B5Lu8 (R-3m, No. 166) | ML-DFT-r2SCAN | imaginary part of the interband dielectric function at 1 eV 24.0
CuFe4P8 (I4/mmm) | ML-DFT-r2SCAN | spin polarization P of the electric current 2 %
Zn2SnS2O2 (P1) | ML-r2SCAN+rVV10 | vibrational Helmholtz free energy at 600 K -101 meV atom⁻¹
As3Se12Sr4Y2 (Pmc2_1, No. 26) | ML-r2SCAN+rVV10 | largest principal value of ω_p 2.97 eV